# Approximate values from a learned model for possibly hypothetical materials

MnSi₂Zr₂ (space group P4/mbm), (210) surface; ML-RPBE; DFT (RPBE) adsorption energy for N*: -1.58 eV
ZnCdSe (Zn content 12.5%)/In₀.₆₈₇₅Al₀.₂₅Ga₀.₀₆₂₅As₀.₅P₀.₅ interface, coherently strained to (001)-oriented In₀.₆₂₅Al₀.₃₇₅As; ML-HSE06 + spin-orbit coupling (remark: this method failed a lab check); E_v(Zn₀.₁₂₅Cd₀.₈₇₅Se) - E_v(In₀.₆₈₇₅Al₀.₂₅Ga₀.₀₆₂₅As₀.₅P₀.₅): -0.48 eV
Li2FeZn (space group F-43m); ML-r²SCAN; predicted band gap: 0.00 eV
YNbO4 (space group I41/a), Sc on Nb's site; ML-r²SCAN with HSE06 band edges (remark: further charges may be stable); (-/0) level relative to the valence band maximum: 1.15 eV
Gd2AsPH4Se2 (space group Pnma); ML-HSE06; predicted band gap: 1.96 eV
Cu₃O₉P₃Se₃Y₄ (space group P1̄); ML-r²SCAN; m_e*: 0.94 mₑ
AlSb/In₀.₃₁₂₅Al₀.₁₈₇₅Ga₀.₅As₀.₅₆₂₅P₀.₄₃₇₅ interface, coherently strained to (001)-oriented In₀.₈₁₂₅Ga₀.₁₈₇₅As; ML-HSE06 + spin-orbit coupling (remark: this method failed a lab check); E_c(In₀.₃₁₂₅Al₀.₁₈₇₅Ga₀.₅As₀.₅₆₂₅P₀.₄₃₇₅) - E_c(AlSb): -0.67 eV
SrO(001)/Ni(001) interface; ML-r²SCAN+rVV10 (remark: this method failed a lab check); ideal work of separation: 1.19 J/m2